Surrogate-model predictions

formula; space group; case; method; remark; result
polar orthorhombic HfO2; -; P replacing an O atom beside Mg replacing a Hf atom; ML-HSE06; shallow levels aren't counted; +5/+3 level below the conduction band minimum 4.55 eV
alpha-Al2O3; -; complex of Ge replacing an Al atom and a Te atom occupying an O site; ML-HSE06; shallow levels aren't counted; +5/+4 transition level relative to the CBM (downward) 8.03 eV
silicon; -; Ag_Si substitution next to a lithium atom at an interstitial site; estimated HSE06; shallow levels aren't counted; energy of the 0/-1 transition below the conduction band bottom 0.37 eV
wurtzite AlN; P63mc; nearest-neighbour configuration of one As atom in place of a host N atom and a single Fe atom replacing Al; surrogate HSE06; shallow levels aren't counted; E_C − ε(+4/+3) 5.51 eV